{"compound": "Zr–N–O–H glass (69 at.% Zr, 15 at.% N, 5 at.% O and 11 at.% H, 2.188 g/cc)", "method": "ML-r²SCAN+rVV10", "remark": "a learned potential made the glass", "Young's modulus [GPa]": 111}
{"compound": "hexagonal Cu5ZnSe8", "space_group": "P6/mmm", "method": "ML-HSE06 hybrid DFT", "predicted band gap [eV]": 0.00}
{"compound": "triclinic Ni2MnHo2GeO8", "space_group": "P1", "method": "ML-r²SCAN+U", "hole mass [m_e]": 6.8}
{"compound": "rhombohedral RbTe3O6F", "space_group": "R-3", "method": "ML-r2SCAN meta-GGA", "bulk modulus [GPa]": 28.2}
{"compound": "tetragonal InZnAg6", "space_group": "P4/mmm", "system": "(113)-oriented surface", "method": "ML-r2SCAN meta-GGA", "surface energy [J/m2]": 0.89}
{"compound": "InGaAs (12.5% In)–SiSn (12.5% Sn) heterointerface on a (110) GaAs substrate", "method": "ML-HSE06 with spin–orbit coupling", "remark": "this method failed a lab check", "electron barrier from the first layer into the second [eV]": -0.17}
{"compound": "LaTaO4/Ge insulator-semiconductor interface", "method": "ML-r²SCAN with hybrid band edges", "remark": "a learned potential made the glass; this method failed a lab check", "electron barrier [eV]": 2.51}
{"compound": "NbNi2Te2 (2L)", "method": "ML-r²SCAN+rVV10", "remark": "this method failed a lab check", "work of separation [J/m²]": 0.376}
{"compound": "orthorhombic Sr2O4C", "space_group": "P212121", "method": "ML-r2SCAN meta-GGA", "predicted band gap [eV]": 5.13}
{"compound": "orthorhombic BiLi3O4", "space_group": "Pnma", "method": "ML-r2SCAN meta-GGA", "bulk modulus [GPa]": 68}
{"compound": "PbZr0.25Sn0.75O3/BaSnO3 on SrTiO3(001)", "method": "an ML model of a dielectric-dependent hybrid with spin–orbit coupling", "remark": "this method failed a lab check", "hole barrier from the first layer into the second [eV]": 1.31}
{"compound": "tetragonal ordered Cd0.8Mg0.2S", "space_group": "I-4m2", "system": "pair of Mg_Cd and Cd_Mg antisite defects, charge: 0", "method": "ML-r2SCAN meta-GGA", "energy to exchange two nearby atoms [eV]": -0.04}
{"compound": "rhombohedral InRbI2", "space_group": "R-3m", "method": "ML-r²SCAN+rVV10", "hole mass [m_e]": 1.79}
{"compound": "ML Sb2Te3/MoSi2(110) interface", "method": "ML-r²SCAN+rVV10 with HSE06 band edges", "remark": "this method failed a lab check", "electron barrier [eV]": -0.24}
{"compound": "Au host with H solute at T = 750 K", "method": "ML-r2SCAN meta-GGA", "free energy of segregation to grain boundaries [eV]": -0.13}
{"compound": "Mo(110) on YAlO3(010) (orthorhombic perovskite structure)", "method": "ML-r²SCAN+rVV10", "remark": "this method failed a lab check", "work of separation [J/m²]": 2.57}